| compound | functional | remark | zero-frequency dielectric constant |
|---|---|---|---|
| glassy 82.4HfO2–7Bi2O3–10.7ZrO2 (mol%) | ML-DFT (r2SCAN) | a learned potential made the glass | 21 |